Surrogate-model predictions for real and hypothetical materials

compound  space group  case  method  remark  result
HfSiO4  Cmcm  Si on Hf's site  ML-r2SCAN with HSE06 band edges  further charges may be stable  transition level above valence band (0/-1) 5.06 eV
Os₄TaYSc₂  P4/mmm  (113)-oriented surface  ML-r²SCAN  -  surface energy 2.54 J/m2
WHfB₂  Amm2  (001)-oriented surface  ML-RPBE  -  adsorption energy of OH by RPBE -1.66 eV
In₀.₁₂₅Ga₀.₈₇₅As₀.₆₂₅P₀.₃₇₅/Al₀.₁₈₇₅Ga₀.₈₁₂₅As₀.₆₈₇₅P₀.₃₁₂₅ interface on GaAs(001)  -  -  ML-HSE06 with spin–orbit coupling  this method failed a lab check  electron barrier from the first layer into the second 0.21 eV
Fm-3m CaO(100) on R-3m Bi2Te2Se(0001)  -  -  ML-r2SCAN+rVV10 with HSE06 band edges  -  valence offset (film less substrate) -0.26 eV
Pb7Bi4S13  C2/m  -  ML-r2SCAN+rVV10  -  mean lattice thermal conductivity with one isotope of each element at 300 K by the Boltzmann equation in r2SCAN 0.84 W/(m K)
glassy tellurium aluminum lanthanum oxide (Al/(Te+Al+La) = 0.2, La/(Te+Al+La) = 0.07)  -  -  an ML model of a learned potential  -  density 4.52 g/cm³
Ni₂Pd  P3̄m1  Ni diffusion via vacancies, path: the easiest  ML-r2SCAN+rVV10 on a learned potential's paths  -  migration barrier 0.98 eV
Pd₂Ni₇  P3̄1m  -  ML-r²SCAN  -  bulk modulus 201 GPa
Zr₂GaScN₂  P6₃/mmc  (0001)-oriented surface  ML-r²SCAN  -  surface energy 2.08 J/m2
As2SeO2  P21/c  C on As's site  ML-HSE  further charges may be stable  transition level above valence band (0/-1) 0.73 eV
RbSbB₂O₆  Pmn2₁  (010)-oriented surface  ML-r2SCAN+rVV10  -  ionization potential 6.11 eV
Sr2PtAgN  P4/mmm  -  ML-r²SCAN  -  formation energy -0.60 eV/atom
1L-HfS₂ on an antimony(011̄2) electrode  -  -  ML-r2SCAN+rVV10 with HSE06 band edges  this method failed a lab check  electron barrier 0.25 eV
glassy SiBON (25.6 at.% Si, 14.4 at.% B, 34.8 at.% O and 25.2 at.% N)  -  -  ML-r²SCAN  a learned potential made the glass  static dielectric constant 5.01
W₃Ta₃BaN₉  P31m  (101̄1)-oriented surface  ML-r²SCAN  -  work function 3.84 eV